Surrogate-model predictions

Compound	Space group	Case	Method	Result
β-Ga2O3	C2/m	N on O's site next to Y on Ga's site	ML-estimated HSE06	E_bind (positive if bound) for N_O^{4+} + Y_Ga^{0} → (N_O–Y_Ga)^{4+} -0.77 eV
alpha-Al2O3	No. 167	substitutional Re on the Al site neighboring substitutional Ta on the Al site	surrogate HSE06	E_bind (positive if bound) for Re_Al^{-} + Ta_Al^{-} → (Re_Al–Ta_Al)^{2-} 1.77 eV
4H-SiC	P63mc	F on C's site next to In on Si's site	estimated HSE06	E_bind (positive if bound) for F_C^{3+} + In_Si^{-} → (F_C–In_Si)^{2+} 2.62 eV
monoclinic ordered Hf0.5Zr0.5O2	No. 7	substitutional Ta on the Hf site neighboring a C interstitial, long-range-ordered alloy	ML-HSE06	E_bind (positive if bound) for Ta_Hf^{+} + C_i^{0} → (Ta_Hf–C_i)^{+} 0.46 eV